Estimates, from a fitted model

# ML-estimated elastic constant C44 [GPa]; ML-estimated formation enthalpy [eV/atom]; ML-estimated hardness [gigapascals]; ML-estimated mean atomic volume [Å³/atom]
Sr₀.₆₅Cu₀.₃₅O, 80, -2.32, 6.5, 14.4
Nb₀.₅₅Mo₀.₄₅, 54, -0.12, 3.89, 16.7
Al₅P₃ (P6₃/mcm), 35.9, -0.45, 4.92, 18.4
Mg₀.₉₄Ba₀.₀₈O₂, 68, -2.11, 7.8, 10.4
BeTiF₆, 27.9, -3.55, 3.43, 13.0
Fe₀.₃₇C₀.₆₃, 112, 0.24, 17.6, 8.3
ScPb₃I₉, 8.2, -0.80, 0.68, 41
MoO₀.₄₉N₀.₄₉, 94, -0.90, 15.6, 10.9
EuSi₃ (Pm3̄m), 64, -0.42, 4.72, 18.4
K₃LiS₂I₈, 5.8, -0.84, 0.65, 38
Ti3Zn7CrO16, 59, -2.31, 6.9, 11.5
ZnSnTe₂O₆, 26.1, -1.42, 4.65, 14.6
LuAlFe₂B₂, 108, -0.49, 11.1, 11.8
CoCrGa, 82, -0.19, 5.4, 12.3
Sr₂Sc₄SiC₃, 40.1, -0.57, 6.3, 19.7
BaMgB₂O₆ (R3̄), 14.5, -2.92, 6.3, 11.7